1. V3Si(PO4)6 (R3): ML-DFT (r2SCAN) effective mass of electrons 11 m_0
2. Y5Lu17Mg6O39 (P2_1/m), (0 1 1) facet: ML-DFT (r2SCAN) ionization potential 5.4 eV